Approximate values: calculated results with some random noise added.

Modelling tetragonal YPO4(100) on hexagonal InN(10-10) with approximate r²SCAN+rVV10 with HSE06 band edges, one finds that the conduction offset (film less substrate) is 5.0 eV.
The metastable transition level above valence band (+2/+1) that approximate HSE06 hybrid DFT assigns to a strontium–vacancy defect pair (Sr_Hf–Va_O) in HfZrO4 (Pc, no. 7, ordered alloy) (remark: the host may rearrange around Sr_Hf–v_O(+2)) is 1.60 eV.
The approximate HSE06 hybrid DFT value of the transition level below conduction band (+1/0) for a silicon–silicon defect pair (Si_Hf–Si_Hf) in HfO2 (Pca2_1, no. 29) is about 4.93 eV.
If you need the binding energy (positive if they attract) (S_O(+8) + Si_Hf(0) → S_O–Si_Hf(+8)) for a sulfur–silicon defect pair (S_O–Si_Hf) in baddeleyite-type HfO2 (remark: the host may rearrange around S_O–Si_Hf(+8); S_O–Si_Hf(+8) may not be converged; S_O(+8) may not be converged; a level of S_O–Si_Hf may be missing), approximate r2SCAN meta-GGA gives about 3.8 eV.
The approximate HSE06 hybrid DFT data give the segregation energy (from the interior of GaN) for substitutional Se on the N site at the In0.25Ga0.75N/GaN(0001) interface (impurity sheet density 2.85×10¹⁴ cm⁻²) as about -0.47 eV.
For a system consisting of sample 4 of the contact of amorphous Ni0.50Si0.50 on silicon with Si replaced by Sb at plane 3, site 3 (4 Si neighbours), the approximate r²SCAN (VASP, unrelaxed, k points: 4, spin orbit: False) segregation energy from the bulk is -0.72 eV.
The approximate HSE06 hybrid DFT prediction for the metastable transition level below conduction band (+4/+3) of a lutetium–sulfur defect pair (Lu_Hf–S_O) in monoclinic HfO2 (P2_1/c, no. 14) (remark: a level of Lu_Hf–S_O may be missing) is about 5.0 eV.
We consider Cd in place of Al, Ga or In at the interface of In0.5Al0.5P on In0.5Ga0.5P(001) (0.78×10¹⁴ per cm²), for which the approximate r2SCAN meta-GGA segregation energy (from the interior of In0.5Al0.5P) is -0.12 eV.
With exchange and correlation described by approximate HSE06 hybrid DFT, the transition level below conduction band (+5/+4) for a nitrogen–vacancy defect pair (N_O–Va_Al) in rhombohedral LaAlO3 (remark: N_O–v_Al(+5) may not be converged; the host may rearrange around N_O–v_Al(+4)) is 4.57 eV.
